film of Ta (110) (Im-3m) on Ca4As2O (001) (I4/mmm) | ML-r2SCAN+rVV10 with HSE06 band edges (remark: this method failed a lab check) | electron barrier height: -0.03 eV
Bi2Mg2Ca (P-3m1, trigonal), substitutional Te impurity at the Bi site (TeBi) | ML-HSE (remark: further charges may be stable) | (1+/0) CTL above the VBM: 1.07 eV
Si3Ge channel with an a-Ta0.8Lu0.2O2.3 dielectric | ML-r2SCAN with hybrid band edges (remark: a learned potential made the glass; this method failed a lab check) | CBO (Ta0.8Lu0.2O2.3 relative to Si3Ge): 1.00 eV
barium titanate (P2_12_12_1, orthorhombic), Ba vacancy diffusion, ion charge: 2, path: the easiest | ML-HSE06 on a learned potential's paths | migration barrier Em: 1.28 eV
GeC2O4 (C2/c, monoclinic) | ML-r2SCAN+U and HSE06 | high-frequency dielectric constant ε∞: 2.93
NpBaNa2Se4 (P2/m, monoclinic) | ML-HSE | predicted band gap: 1.87 eV
ZnTiMoP3O12 (R3c, rhombohedral) | ML-r2SCAN+U | me*: 21.3 m_e
amorphous Zn39In31Sn30 oxide | ML-r²SCAN (remark: a learned potential made the glass) | static dielectric constant: 15.2
TaCuBi2O6 (P2_1/c, monoclinic) | ML-r²SCAN | E_f: -1.79 eV/atom
face-centered cubic platinum, isolated Y impurity | ML-r²SCAN | solution energy relative to the elemental solute: -3.85 eV
melt-quenched amorphous Si0.54Ge0.39Ba0.07O0.85N0.72 | ML-r2SCAN+rVV10 (remark: a learned potential made the glass) | dens.: 3.68 g/cm3
Ga2AsP (001) with a PtSn4 overlayer | ML-r²SCAN | interfacial energy per unit area (γ_int): 0.74 J/m^2
WCuCs3S5 (P2_1/m, monoclinic) | ML-GW (G₀W₀@r2SCAN) | predicted band gap: 2.07 eV
GeS2 (Ibam), F on S's site, in the growth that favours it most | ML-r2SCAN+rVV10 with HSE06 band edges (remark: further charges may be stable) | formation energy with the Fermi level at midgap: 1.37 eV
NH4CoPO4·H2O (Pnma, orthorhombic) | ML-r2SCAN+U+rVV10 | effective hole mass: 9.2 m_e
PtP2 (110) (Pa-3)/InOF (100) (Fddd) | ML-r2SCAN+rVV10 (remark: this method failed a lab check) | ideal work of separation (W_sep): 1.45 J/m^2
interface between crystalline TcC and a-HfSiO4 | ML-r²SCAN (remark: a learned potential made the glass; this method failed a lab check) | Φm,eff: 4.62 eV
GaP (110) with a Ta2C overlayer | ML-r2SCAN with HSE06 band edges (remark: this method failed a lab check) | electron barrier height: 0.93 eV
ZnCr2O4 (111) (Fd-3m)/BiO2 (001) (C2/c), fit 2 | ML-r2SCAN+rVV10 (remark: this method failed a lab check) | ideal work of separation (W_sep): 1.89 J/m^2
(010)-oriented SnB2S4 surface (Cccm, orthorhombic) | an ML model of the study of adsorption in HSE06+D4 (starting from r2SCAN's structures) | ΔE_N* (HSE06+D4): 1.93 eV
Y2SiO5 (−111) (X2 oxyorthosilicate structure) covered by Sn (100) | ML-r2SCAN+rVV10 with HSE06 band edges | electron barrier height: 2.92 eV
Ni5NAl6 (Immm, orthorhombic) | ML-r²SCAN | Drude plasma energy ħΩ_p: 4.76 eV
Si3H9Cl6As3O2V2 (P222_1, orthorhombic) | ML-r2SCAN+U+rVV10 | E_f: -0.86 eV/atom
(100)-oriented Sc2CeRb3S6 surface (C2/m, monoclinic) | an ML model of the study of adsorption in HSE06+D4 (starting from r2SCAN+rVV10's structures) | HSE06-D4 adsorption energy of CO: -0.71 eV